Rough figures, taken from calculations and perturbed at random

compound, symmetry, system, method, remark, result
monoclinic ZrO2, -, In in interstitial configuration in the +3 charge state, approximate HSE06, -, hopping barrier for long-range diffusion (within the (-1 0 2) plane) 1.67 eV
quartz (SiO2), P3221, complex of an aluminum atom occupying a silicon site and a potassium atom at an interstitial site, approximate HSE06, the host may rearrange around Al_Si–K_i(-2); some electrons of Al_Si–K_i(-2) may be the host's own, position of the 0/-2 level above the VBM 7.52 eV
monoclinic Ga2O3, -, 1NN complex of a single Si atom replacing Ga with Zn substituting for Ga, approximate HSE06, -, defect-pair binding energy for Si_Ga(+1) + Zn_Ga(-1) → Si_Ga–Zn_Ga(0) 0.5 eV
α-Al2O3, -, interstitial H next to interstitial O, approximate HSE06, -, binding energy (positive if they attract) (H_i(+1) + O_i(+1) → H_i–O_i(+2)) -0.13 eV
ZnS, F-43m, "K atom at an interstitial site, q = +1, zinc-blende", approximate r2SCAN, "The lowest form's or the saddle's largest moves, in the smaller cell and then in HSE06, add up to over 0.8 Å, so HSE06's value is less sure", migration barrier (in all three dimensions) 0 eV
germanium, -, N_Ge-Sb_Ge pair, approximate HSE06, -, association energy for N_Ge(-1) + Sb_Ge(+1) → N_Ge–Sb_Ge(0) 1.03 eV
tetragonal SrTiO3, -, H at an interstitial site next to interstitial H, approximate HSE06, "sensitive to the host's soft mode; the perfect host can distort, which the reference lacks", binding energy (positive if they attract) (Fermi level at the host's own trapped hole's level) -0.22 eV
beta-Si3N4, -, Hf on Si's site next to Mg on Si's site, approximate HSE06, -, binding energy of the pair in charge state -2 -0.19 eV
4H-SiC, P63mc, H atom at an interstitial site beside Ti on the Si site, approximate HSE06, -, binding energy for E_F pinned at the conduction band's bottom 0.76 eV
rhombohedral LaAlO3, -, Ge on interstitial sites with charge +4, approximate r2SCAN, -, migration enthalpy (along [1 2 -1]) 1.93 eV
zinc-blende CdTe, -, P on Te's site next to a vacancy of Te, approximate HSE06, -, binding energy (positive if they attract) (P_Te(-1) + v_Te(+2) → P_Te–v_Te(+1)) 0.62 eV
ZB GaAs, -, complex of As replacing a Ga atom and a Ga_As substitution, approximate HSE06, -, location of ε(0/-2) above the valence band edge 1.24 eV
InGaZnO4, P2/m, "extra H atom between lattice sites and Si substituting for Ga side by side, an ordered alloy", approximate HSE06, -, binding energy in the neutral charge state -0.5 eV
zinc-blende GaP, -, nearest-neighbor pair of a silicon atom occupying a gallium site and oxygen on the phosphorus site, approximate HSE06, -, charge-conserving binding energy for O_P(-1) + Si_Ga(+1) → O_P–Si_Ga(0) 1.15 eV
quartz-type GeO2, -, interstitially diffusing N [+3], approximate r2SCAN, -, migration enthalpy (along [0 0 1]) 0.83 eV
hcp Co, -, Co-site Sn with an adjacent Co vacancy, approximate r2SCAN, -, long-range migration barrier (in all three dimensions) 0.87 eV
bulk hexagonal BN, -, aluminum atom occupying a boron site next to a vacant nitrogen site, approximate HSE06, -, binding energy of the 0 complex 3.05 eV
B4 ZnO, -, S at a site normally held by O in the first coordination shell of the Cl-on-O substitution, approximate HSE06, -, binding energy in the neutral charge state 0.07 eV
2H-MoS2, P63/mmc, complex of an empty Mo lattice site and the P-on-S substitution at nearest-neighbour separation, approximate HSE06, P_S–v_Mo can rearrange into a lower defect, binding energy (positive if they attract) (P_S(-1) + v_Mo(-1) → P_S–v_Mo(-2)) 0.79 eV
C, Fd-3m, O on C's site next to interstitial C, approximate HSE06, -, binding energy for O_C(0) + C_i(0) → O_C–C_i(0) 9.36 eV
c-Si, -, complex of C on the Si site and interstitial Co, approximate HSE06, -, +1/0 charge-state transition energy above the VBM 0.25 eV
cubic Sc2O3, Ia-3, Zr substituting for Sc next to a vacant O site, approximate HSE06, -, position of the +1/0 level above the VBM 4.75 eV
bixbyite In2O3, -, V_In defect adjacent to the Mg-on-In substitution, approximate HSE06, the host may rearrange around Mg_In–v_In(+1), ε(+1/0) − E_V 0.74 eV
B1 MgO, -, 1NN complex of Na at a site normally held by Mg with a vacancy on the Mg sublattice, approximate HSE06, -, binding energy of the pair in charge state -3 -1.24 eV
cubic Y2O3, -, 1NN complex of the Zr_Y substitutional defect with a single Hf atom replacing Y, approximate HSE06, -, location of ε(+2/+1) above the valence band edge 5.37 eV
sinoite (Si2N2O), -, one O atom in place of a host N atom in the first coordination shell of the F-on-O substitution, approximate HSE06, -, ε(0/-2) − E_V 5.78 eV
polar orthorhombic HfO2, -, Zr occupying one Hf site directly beside the O interstitial, approximate HSE06, -, charge-neutral pair binding energy 0.23 eV
InGaAs2, P-4m2, "0 state of He_i, ordered zinc-blende", approximate HSE06, -, energy barrier for diffusion (excluding formation) (within the (0 0 1) plane) 0.64 eV
orthorhombic NiSi, -, Au_Ni-V_Ni pair, approximate r2SCAN, -, migration barrier (along [0 1 0]) 2.71 eV
HfZrO4, Pc, "Sc on the Hf sublattice paired with the C-on-O substitution at nearest-neighbour distance, an ordered alloy", approximate HSE06, -, binding energy (positive if they attract) (C_O(+2) + Sc_Hf(-1) → C_O–Sc_Hf(+1)) 0.6 eV
CaF2, Fm-3m, Y-on-Ca substitution adjacent to the V_Ca defect, approximate HSE06, -, location of ε(0/-1) above the valence band edge 1.61 eV
"SiGe, ordered as zinc blende (the real alloy is random)", -, F_i-O_i complex, approximate HSE06, F_i can rearrange into a lower defect, binding energy (positive if they attract) (Fermi level at the conduction band's bottom) 0.9 eV